{"compound": "N₆H₆NaFO₄", "space_group": "Cmcm", "method": "ML-r2SCAN+rVV10", "phonon free energy at 1000 K [meV/atom]": -48}
{"compound": "MgCdTeSe", "space_group": "R3m", "method": "ML-r2SCAN+rVV10", "phonon free energy at 1000 K [meV/atom]": -466}
{"compound": "Ac₆SO₁₂", "space_group": "R-3", "method": "ML-r2SCAN meta-GGA", "phonon free energy at 1000 K [meV/atom]": -284}
{"compound": "CsAl₇Si₇Ag₇SbTe₃₀", "space_group": "P2₁/c", "method": "ML-r2SCAN+rVV10", "phonon free energy at 1000 K [meV/atom]": -483}
{"compound": "Ba₂EuO₄", "space_group": "I4/mmm", "method": "ML-r2SCAN meta-GGA", "phonon free energy at 1000 K [meV/atom]": -371}
{"compound": "In₈SbAs₇", "space_group": "F-43m", "method": "ML-r2SCAN meta-GGA", "phonon free energy at 1000 K [meV/atom]": -456}
{"compound": "MnRuP", "space_group": "Pnma", "method": "ML-r2SCAN meta-GGA", "phonon free energy at 1000 K [meV/atom]": -311}
{"compound": "Ca₂₂Al₂As₉P₉", "space_group": "P-43n", "method": "ML-r2SCAN+rVV10", "phonon free energy at 1000 K [meV/atom]": -371}
{"compound": "Lu(ZnH₃ON)₂(HZnO₂)₃", "space_group": "C2", "method": "ML-r2SCAN meta-GGA", "phonon free energy at 1000 K [meV/atom]": -78}
{"compound": "HfCoSi2O7", "space_group": "P1", "method": "ML-r2SCAN+U", "phonon free energy at 1000 K [meV/atom]": -161}
{"compound": "Ag(Ca4H4N2)(NO2)", "space_group": "C2/c", "method": "ML-r2SCAN+rVV10", "phonon free energy at 1000 K [meV/atom]": -148}
{"compound": "CaSc₂S₄", "space_group": "P4/nmm", "method": "ML-r2SCAN+rVV10", "phonon free energy at 1000 K [meV/atom]": -321}
{"compound": "CsPrCaSe₃", "space_group": "Cmcm", "method": "ML-r2SCAN+rVV10", "phonon free energy at 1000 K [meV/atom]": -493}
{"compound": "Cs₃B₆H₁₂S₄Cl", "space_group": "P6₃mc", "method": "ML-r2SCAN meta-GGA", "phonon free energy at 1000 K [meV/atom]": -87}
{"compound": "Rb₂PdTe₂", "space_group": "Immm", "method": "ML-r2SCAN+rVV10", "phonon free energy at 1000 K [meV/atom]": -549}
{"compound": "RaLu₂F₈", "space_group": "Fmm2", "method": "ML-r2SCAN meta-GGA", "phonon free energy at 1000 K [meV/atom]": -320}
{"compound": "Ca₂SrTe₃", "space_group": "P-3m1", "method": "ML-r2SCAN+rVV10", "phonon free energy at 1000 K [meV/atom]": -483}
{"compound": "Na₂Ca₃Si₃O₁₀", "space_group": "C2/c", "method": "ML-r2SCAN meta-GGA", "phonon free energy at 1000 K [meV/atom]": -182}
{"compound": "Ba₂CaIn₂As₄", "space_group": "C2/m", "method": "ML-r2SCAN+rVV10", "phonon free energy at 1000 K [meV/atom]": -482}
{"compound": "Li₄SrAs₂", "space_group": "R-3m", "method": "ML-r2SCAN+rVV10", "phonon free energy at 1000 K [meV/atom]": -318}
{"compound": "Ba₂MgCaSe₄", "space_group": "P2/m", "method": "ML-r2SCAN+rVV10", "phonon free energy at 1000 K [meV/atom]": -471}
{"compound": "Sc₅Sb₃Bi", "space_group": "P6₃/mcm", "method": "ML-r2SCAN meta-GGA", "phonon free energy at 1000 K [meV/atom]": -425}
{"compound": "Na₂Zn(CO₃)₂", "space_group": "R-3", "method": "ML-r2SCAN meta-GGA", "phonon free energy at 1000 K [meV/atom]": -171}
{"compound": "Sn₂SeS₃", "space_group": "Cm", "method": "ML-r2SCAN+rVV10", "phonon free energy at 1000 K [meV/atom]": -370}
{"compound": "Sr₃FeCNCl₂", "space_group": "Pnma", "method": "ML-r2SCAN meta-GGA", "phonon free energy at 1000 K [meV/atom]": -355}
{"compound": "Si(PO4)F", "space_group": "Pnma", "method": "ML-r2SCAN meta-GGA", "phonon free energy at 1000 K [meV/atom]": -102}
{"compound": "SrFeCl₄", "space_group": "C2/c", "method": "ML-r2SCAN+U", "phonon free energy at 1000 K [meV/atom]": -433}
{"compound": "Sc₂Zr₂O₇", "space_group": "P4₂/nmc", "method": "ML-r2SCAN meta-GGA", "phonon free energy at 1000 K [meV/atom]": -215}
{"compound": "Ag₂CdGeTe₂S₂", "space_group": "C2", "method": "ML-r2SCAN meta-GGA", "phonon free energy at 1000 K [meV/atom]": -489}
{"compound": "Er₂SnO₅", "space_group": "C2/c", "method": "ML-r2SCAN meta-GGA", "phonon free energy at 1000 K [meV/atom]": -243}
{"compound": "Li₂MnF₆", "space_group": "P-3m1", "method": "ML-r2SCAN+U+rVV10", "phonon free energy at 1000 K [meV/atom]": -220}
{"compound": "Sr2BiAlS5", "space_group": "Cmc21", "method": "ML-r2SCAN+rVV10", "phonon free energy at 1000 K [meV/atom]": -382}